Q: What does ML-HSE06 + spin-orbit coupling give for a Ge₀.₁₈₇₅Si₀.₈₁₂₅/Si heterostructure, coherently strained to (001)-oriented Si₀.₂₅Ge₀.₇₅ (remark: this method failed a lab check)?
A: The conduction band offset of Si with respect to Si₀.₈₁₂₅Ge₀.₁₈₇₅ is -0.14 eV.

Q: What does ML-HSE06 + spin-orbit coupling give for a MgSe/Zn₀.₉₃₇₅Mg₀.₀₆₂₅Se₀.₂₅Te₀.₇₅ heterostructure, coherently strained to (001)-oriented MgSe (remark: this method failed a lab check)?
A: The conduction band offset of Zn₀.₉₃₇₅Mg₀.₀₆₂₅Se₀.₂₅Te₀.₇₅ with respect to MgSe is 0.04 eV.

Task: estimate the ML-HSE06 + spin-orbit coupling result for a CdSe₀.₁₂₅S₀.₈₇₅/ZnTe heterostructure, coherently strained to (110)-oriented InP (remark: this method failed a lab check).
Answer: conduction band offset of ZnTe with respect to CdS₀.₈₇₅Se₀.₁₂₅ 1.40 eV

Task: estimate the ML-HSE06 + spin-orbit coupling result for a Ga₀.₅₆₂₅In₀.₄₃₇₅As/Ga₀.₆₂₅Al₀.₃₇₅P heterostructure, coherently strained to (001)-oriented GaAs (remark: this method failed a lab check).
Answer: conduction band offset of Al₀.₃₇₅Ga₀.₆₂₅P with respect to In₀.₄₃₇₅Ga₀.₅₆₂₅As 0.29 eV

Task: estimate the ML-HSE06 + spin-orbit coupling result for AlAs0.4375P0.5625/In0.1875Ga0.8125As0.5Sb0.5 on Hg0.5625Zn0.4375S(110) (remark: this method failed a lab check).
Answer: conduction band offset of In₀.₁₈₇₅Ga₀.₈₁₂₅As₀.₅Sb₀.₅ with respect to AlAs₀.₄₃₇₅P₀.₅₆₂₅ 0.06 eV

Q: What does ML-HSE06 + spin-orbit coupling give for an In₀.₆₂₅Al₀.₂₅Ga₀.₁₂₅As/In₀.₆₂₅Al₀.₃₇₅P₀.₆₈₇₅Sb₀.₃₁₂₅ heterostructure, coherently strained to (001)-oriented AlP₀.₃₇₅Sb₀.₆₂₅ (remark: this method failed a lab check)?
A: The conduction band offset of In₀.₆₂₅Al₀.₃₇₅P₀.₆₈₇₅Sb₀.₃₁₂₅ with respect to In₀.₆₂₅Al₀.₂₅Ga₀.₁₂₅As is 0.56 eV.

Task: estimate the ML-HSE06 + spin-orbit coupling result for Zn0.5Cd0.5Se/In0.25Al0.75P on InP(001) (remark: this method failed a lab check).
Answer: conduction band offset of In₀.₂₅Al₀.₇₅P with respect to Zn₀.₅Cd₀.₅Se 0.31 eV

Q: What does ML-HSE06 + spin-orbit coupling give for a GaAs/In₀.₁₂₅Al₀.₃₁₂₅Ga₀.₅₆₂₅As₀.₈₁₂₅P₀.₁₈₇₅ heterostructure, coherently strained to (001)-oriented Si₀.₂₅Ge₀.₇₅ (remark: this method failed a lab check)?
A: The conduction band offset of In₀.₁₂₅Al₀.₃₁₂₅Ga₀.₅₆₂₅As₀.₈₁₂₅P₀.₁₈₇₅ with respect to GaAs is 0.24 eV.

Task: estimate the ML-HSE06 + spin-orbit coupling result for In0.8125Ga0.1875As/In0.1875Al0.8125As0.5Sb0.5 on GaSb(001) (remark: this method failed a lab check).
Answer: conduction band offset of In₀.₁₈₇₅Al₀.₈₁₂₅As₀.₅Sb₀.₅ with respect to In₀.₈₁₂₅Ga₀.₁₈₇₅As 1.19 eV

Task: estimate the ML-HSE06 + spin-orbit coupling result for an Al₀.₈₇₅In₀.₁₂₅As/AlP₀.₃₁₂₅As₀.₆₈₇₅ heterostructure, coherently strained to (001)-oriented GaAs₀.₅₆₂₅P₀.₄₃₇₅ (remark: this method failed a lab check).
Answer: conduction band offset of AlAs₀.₆₈₇₅P₀.₃₁₂₅ with respect to In₀.₁₂₅Al₀.₈₇₅As -0.09 eV

Task: estimate the ML-HSE06 + spin-orbit coupling result for an AlP₀.₅As₀.₅/Zn₀.₈₁₂₅Mg₀.₁₈₇₅S₀.₁₈₇₅Se₀.₈₁₂₅ heterostructure, coherently strained to (110)-oriented ZnS (remark: this method failed a lab check).
Answer: conduction band offset of Zn₀.₈₁₂₅Mg₀.₁₈₇₅S₀.₁₈₇₅Se₀.₈₁₂₅ with respect to AlAs₀.₅P₀.₅ 0.36 eV

Task: estimate the ML-HSE06 + spin-orbit coupling result for an Al₀.₁₂₅Ga₀.₈₇₅As₀.₄₃₇₅Sb₀.₅₆₂₅/In₀.₇₅Al₀.₂₅As₀.₁₂₅P₀.₈₇₅ heterostructure, coherently strained to (001)-oriented InAs (remark: this method failed a lab check).
Answer: conduction band offset of In₀.₇₅Al₀.₂₅As₀.₁₂₅P₀.₈₇₅ with respect to Al₀.₁₂₅Ga₀.₈₇₅As₀.₄₃₇₅Sb₀.₅₆₂₅ 0.08 eV